ML-DFT (r2SCAN) gives a neutral missing copper atom in monoclinic KCu3TaS4 [P2_1] a change of the net moment by a vacancy of -0.001 μB.